Surrogate-model predictions

Task: estimate the ML-predicted r²SCAN+rVV10 result for Pm-3m NdZn(100) on P-4m2 AlGaAs2(100) [zincblende (110)] (remark: this method failed a lab check: work of separation).
Answer: ideal work of separation 1.97 J m⁻²

Task: estimate the ML-predicted r²SCAN+rVV10 result for antifluorite potassium telluride (111) grown on ferroelectric orthorhombic zirconia(210).
Answer: ideal work of separation 0.83 J m⁻²

Task: estimate the ML-predicted r²SCAN+rVV10 result for cubic magnesium aluminate (100) grown on hexagonal lanthanum fluoride selenide (10-10).
Answer: ideal work of separation 1.41 J m⁻²

Q: What does ML-predicted r²SCAN+rVV10 give for cubic barium telluride (100) grown on hafnium oxide (001) [Pbca]?
A: The ideal work of separation is 0.78 J m⁻².

Task: estimate the ML-predicted r²SCAN+rVV10 result for hexagonal zinc(0001) grown on indium monoselenide (0001) [P63/mmc] (remark: this method failed a lab check: work of separation).
Answer: ideal work of separation 0.35 J m⁻²

Task: estimate the ML-predicted r²SCAN+rVV10 result for P-6m2 MoP(0001) on Pm-3m Rb3AuO(100) (remark: this method failed a lab check: work of separation).
Answer: ideal work of separation 0.95 J m⁻²

Task: estimate the ML-predicted r²SCAN+rVV10 result for β-Ta2N(10-10) grown on cubic ScPd3(100).
Answer: ideal work of separation 3.74 J m⁻²

Task: estimate the ML-predicted r²SCAN+rVV10 result for orthorhombic Ag2BaSnSe4(001) grown on tetragonal Ba2OTe(001).
Answer: ideal work of separation 0.4 J m⁻²

Task: estimate the ML-predicted r²SCAN+rVV10 result for tetragonal zirconia(100) grown on trigonal barium antimonate (10-12).
Answer: ideal work of separation 1.98 J m⁻²

Task: estimate the ML-predicted r²SCAN+rVV10 result for titanium(0001) deposited on CuAl2-structured ditantalum boride (101) (remark: this method has passed no lab check, and failed one on pairs that react).
Answer: ideal work of separation 4.78 J m⁻²

Q: What does ML-predicted r²SCAN+rVV10 give for P63/mmc Tl(10-11) on Pmn21 WTe2(001)?
A: The ideal work of separation is 0.55 J m⁻².

Q: What does ML-predicted r²SCAN+rVV10 give for ruthenium aluminide (110) deposited on Fe2P-structured palladium silicide (0001) (remark: this method has passed no lab check, and failed one on pairs that react)?
A: The ideal work of separation is 3.55 J m⁻².

Task: estimate the ML-predicted r²SCAN+rVV10 result for delafossite PtCoO2(0001) grown on perovskite lanthanum rhodate (110) (remark: this method failed a lab check: work of separation).
Answer: ideal work of separation 3.12 J m⁻²

Q: What does ML-predicted r²SCAN+rVV10 give for Fd-3m TiW(110) [bcc (110)] on P63/mmc Ti2AlC(0001)?
A: The ideal work of separation is 4.49 J m⁻².

Task: estimate the ML-predicted r²SCAN+rVV10 result for fcc palladium(111) grown on tetragonal Nb5Te4(110).
Answer: ideal work of separation 2.49 J m⁻²

Q: What does ML-predicted r²SCAN+rVV10 give for fcc platinum(110) grown on CsCl-type NdCd(110)?
A: The ideal work of separation is 4.64 J m⁻².

Task: estimate the ML-predicted r²SCAN+rVV10 result for tetragonal tin(IV) fluoride (001) grown on tetragonal thorium oxytelluride (001).
Answer: ideal work of separation 0.6 J m⁻²

Task: estimate the ML-predicted r²SCAN+rVV10 result for hexagonal Ta4AlC3(0001) grown on cubic Laves phase ZrW2(110).
Answer: ideal work of separation 4.72 J m⁻²

Task: estimate the ML-predicted r²SCAN+rVV10 result for cubic lanthanum antimonide (100) grown on cubic cobalt disilicide (111).
Answer: ideal work of separation 1.6 J m⁻²

Q: What does ML-predicted r²SCAN+rVV10 give for cubic LaPb3(110) grown on hexagonal zirconium(0001)?
A: The ideal work of separation is 2.33 J m⁻².

Task: estimate the ML-predicted r²SCAN+rVV10 result for orthorhombic Fe3Al2Si4(021) grown on NaCl-type erbium arsenide (100).
Answer: ideal work of separation 1.78 J m⁻²

Task: estimate the ML-predicted r²SCAN+rVV10 result for P63/mmc Er(0001) on P63/mmc CaIn2P2(0001) (remark: this method failed a lab check: work of separation).
Answer: ideal work of separation 2.45 J m⁻²

Task: estimate the ML-predicted r²SCAN+rVV10 result for Fm-3m NbN(100) on P3121 BeF2(10-11) (remark: this method failed a lab check: work of separation).
Answer: ideal work of separation 1.09 J m⁻²

Task: estimate the ML-predicted r²SCAN+rVV10 result for cubic tantalum carbide (100) grown on cubic scandium arsenide (100).
Answer: ideal work of separation 1.11 J m⁻²